Machine-learning estimates, not calculations

Compound	Method	Work of separation [J/m²]
B13C2(01-15) with a Hf(0001) overlayer	estimated r2SCAN+rVV10	5.21
Mn5Ge3(10-10) with a SrTl(111) overlayer	estimated r2SCAN+rVV10	1.62